Calculated results with some random noise added

wurtzite ZnO, nearest-neighbour pair of the Li_i defect and S on the O sublattice / approximate HSE06 / pair binding energy at total charge +1: 0.32 eV
monoclinic HfO2 (space group P21/c), S on the O site paired with a Li_i interstitial / approximate HSE06 (remark: S_O–Li_i(+5) may not be converged; a level of S_O–Li_i may be missing) / complex binding energy, S_O(+4) + Li_i(+1) → S_O–Li_i(+5): -0.47 eV
diamond cubic Si, extra, interstitial F atom paired with a H interstitial / approximate HSE06 / binding energy evaluated at the conduction band's bottom: 0.85 eV
alpha-quartz SiO2 (space group P3221), Ge on Si's site next to Sn on Si's site / approximate HSE06 / pair binding energy at total charge -1: 0.02 eV